Surrogate-model predictions

monoclinic ZrO2 (space group P21/c), Si at a site normally held by O immediately neighbouring the Ca-on-Zr substitution by surrogate HSE06 → complex binding energy for total charge 0 1.59 eV